AgHg₂O₂(AsO₃) [Pnma] by ML-DFT-HSE06 -> predicted band gap 1.60 eV
Ra₄SnAs₄ [P4₂/nmc] by ML-HSE06 with spin-orbit coupling -> predicted band gap 0.73 eV
Li4Ni3Sn5O16 [P1] by ML-DFT-HSE06 -> predicted band gap 1.81 eV
GaSc(OH)₂F₄ [Imma] by ML-DFT-HSE06 -> predicted band gap 7.25 eV
ScGaS₃ [Cmc2₁] by ML-evGW0 -> predicted band gap 3.46 eV
K₄NbSbF₂ [Pmmn] by ML-DFT-HSE06 -> predicted band gap 1.10 eV
LiAuBr₄ [P2₁/c] by ML-DFT-HSE06 -> predicted band gap 1.96 eV
CsTaBr₆ [R3̄] by ML-DFT-HSE06 -> predicted band gap 2.91 eV
SiTe2O6 [C2/m] by ML-DFT-HSE06 -> predicted band gap 4.70 eV
CsK₄Br₅ [Immm] by ML-DFT-HSE06 -> predicted band gap 5.52 eV
Ta₃CrP₈ [Cm] by ML-DFT-HSE06 -> predicted band gap 0.00 eV
LaCuP [P4/nmm] by ML-DFT-HSE06 -> predicted band gap 0.00 eV